Surrogate-model predictions

At the surrogate HSE06 level, the nearest-neighbour pair of the C vacancy and La substituting for Si in 4H-SiC (P63mc) shows a E_B (neutral) of 4.67 eV.